Machine-learning estimates for materials that may not exist (not first-principles results).

According to ML-r²SCAN, orthorhombic Y3Pd2Al9 (Immm) has a formation energy of -0.64 eV per atom.